# ML estimates for real and hypothetical materials (not simulated directly)

With ML-r2SCAN+rVV10 with HSE06 band edges, we obtain for R-3m LiPb(11-20) on a P-3m1 HfS$_{2}$(0001) substrate (remark: this method failed a lab check) a Schottky barrier to the valence band of 1.55 eV.